Source of all values: a machine-learned model estimating the named method's output, not calculations or measurements. Some random noise has been added.

At the surrogate HSE06 level, the defect-pair binding energy for a single B atom replacing Cu immediately neighbouring a vacant Cu site in Cu2O (Pn-3m) (remark: all defects neutral) is 2.27 eV.
For Au at an interstitial site at the interface between WGe2 and Ge(111) (remark: an idealized interface), we find the surrogate r2SCAN segregation energy (minimum dopant energy over interface sites minus its energy within the semiconductor) to be about -1.59 eV.
With the surrogate r2SCAN functional, the segregation energy per dopant atom for the W interstitial at the buried interface of Yb3Ge5-covered Ge(111) (remark: an idealized interface) works out to -0.88 eV.
According to surrogate r2SCAN, the best-site segregation energy for the PdGa5/Si(001) interface with Al at an interstitial site (remark: an idealized interface) equals -2.5 eV.
For the nearest-neighbour pair of a single Zn interstitial and W occupying one La site in hexagonal La2O3, the binding energy (neutral pair relative to its separate neutral parts, positive if bound) expected from surrogate HSE06 is 2.4 eV.
